All values below are estimates from a machine-learned model of what the named method would give, not calculations or measurements. Some random noise has been added.

We report the ML-estimated r2SCAN segregation energy (final minus initial energy as the dopant leaves the semiconductor interior for the best interface site) for substitutional B on the Si site at the interface of Si(110) with an overlayer of Lu (remark: an idealized interface) as -0.4 eV.
Note on the nearest-neighbour pair of an adsorbed Zn atom and substitutional Cr on the Mo site in monolayer MoSe2: defect binding energy (pair and separate parts all uncharged, positive means bound) with ML-estimated HSE06 is 1.65 eV.
The binding energy (energy released when two neutral defects form a neutral pair) for an extra Sc atom between lattice sites adjacent to the Mo-on-Si substitution in orthorhombic Si2N2O, according to ML-estimated HSE06, is 4.97 eV.
The ML-estimated r2SCAN+rVV10 work of separation after relaxation for the Sb(0001)/Zr-ended ZrB2(0001) (aluminium diboride structure) stack with B impurities at 1.2e15 cm⁻² between the layers (remark: this method has passed no lab check, and failed one on pairs that react) is 1.4 J/m2.
For a system consisting of a single C interstitial at the TiGe2/Si(111) interface (remark: an idealized interface), the ML-estimated r2SCAN interface segregation energy (lowest-energy interface site minus semiconductor bulk site) is -1.81 eV.
Entry for Cl at an interstitial site in the first coordination shell of an interstitial Pt atom in cubic BN: ML-estimated HSE06 binding energy (drop in energy from two distant neutral defects to one neutral pair) = 4.7 eV.
The ML-estimated r2SCAN value of the segregation energy (energy change on moving the dopant from inside the semiconductor to its most stable interface site) for the Zn interstitial sitting between the W5Si3 film and the Si(111) surface (remark: an idealized interface) is -1.84 eV.
Result for the Ag_i defect in the first coordination shell of the B_Si substitutional defect in SiGe, ML-estimated HSE06 level, pair binding strength (energy by which the neutral pair lies below its separate neutral constituents): about 0.36 eV.
ML-estimated r2SCAN | Au (fcc) on Ge(111) with substitutional C at the interface (remark: an idealized interface) | segregation energy (dopant energy at the best interface site minus that inside the semiconductor) | about 0.1 eV
For reference, the ML-estimated r2SCAN segregation energy (minimum dopant energy over interface sites minus its energy within the semiconductor) for one vanadium atom in an interstitial position at the boundary between Si(001) and a film of Nb (remark: an idealized interface) is about -2.2 eV.
Method: ML-estimated r2SCAN+rVV10; property: interfacial work of separation; structure: Nb(110) on rock salt-type MgO(001) with 11.4 atoms/nm² of S where the two meet (remark: this method failed a lab check: a work of adhesion's change between two substrates); value: about 0.8 J/m2.
The ML-estimated HSE06 result for the defect-defect binding energy of the defect formed when a vacant N site captures interstitial Ti in β-Si3N4 (remark: all defects neutral) is 2.9 eV.
ML-estimated HSE06 predicts the neutral complex binding energy for Mo on the Ge sublattice in the first coordination shell of an interstitial Pd atom in germanium to be 1.29 eV.
This section concerns a film of Tl(0001) on Zr-ended Zr2SnC(0001) (211 MAX structure) with 8.7 H atoms per square nanometre at the interface (remark: this method has passed no lab check, and failed one on pairs that react), whose work of separation after relaxation in ML-estimated r2SCAN+rVV10 is 1.0 J/m2.
For a film of La(111) on TaC(110) (rock salt structure) with a sheet density of 1.2e15 Cl atoms per cm² at the interface (remark: this method has passed no lab check, and failed one on pairs that react), the ML-estimated r2SCAN+rVV10 work of separation (relaxed separated slabs minus the joined interface, per unit area, with the impurity on its preferred side) is 2.1 J/m2.
